Neural-network predictions for possibly hypothetical materials (not calculations).

ML-r²SCAN+rVV10 with HSE06 band edges run on Fm-3m Ag(111) on P63/mmc K3As(10-10), fit 2 (remark: this method failed a lab check) finished: n-type Schottky barrier = 0.1 eV
ML-r²SCAN with hybrid band edges run on Zn0.7Ga0.3O0.7N0.3/GaN (remark: a learned potential made the glass; this method failed a lab check) finished: CBM of Zn0.7Ga0.3O0.7N0.3 relative to GaN = -0.4 eV
ML-r²SCAN+rVV10 run on I4/mmm BaO2(110) on P42/mnm TiO2(101) (remark: this method failed a lab check) finished: work of separation (WoS) = 0.7 J/m²
ML-PBEsol+U run on monoclinic Cr2OCl3 (space group Pm, monoclinic) finished: electronic dielectric constant = 4.4